graphite-type C (0001)–Al (111) interface
functional: ML-r²SCAN+rVV10
remark: this method failed a lab check
work of separation: 0.35 J/m²